Ti2SbSe(20-23) slab (#187); ML-r2SCAN meta-GGA; adsorption energy of H by r2SCAN: -0.66 eV